crystal & space group & functional & mean linear thermal expansion at 300 K [ppm/K] \\
\hline
Nb2O8Sr3 & R-3m & ML-r2SCAN meta-GGA & 14 \\